{"formula": "RaLaTlH2PdF10", "sg": "P4_2nm", "xc": "ML-r2SCAN shifted to the HSE06 gap", "long-wavelength birefringence": 0.034}